compound  method  minimum distance across the interface d_min [angstrom]
rhombohedral RbYS2(0001) on top of tetragonal ScPO4(110)  ML-r2SCAN+rVV10  2.99
tetragonal CoGa3(111) on top of tetragonal Bi2MgO6(101)  ML-r2SCAN+rVV10  1.77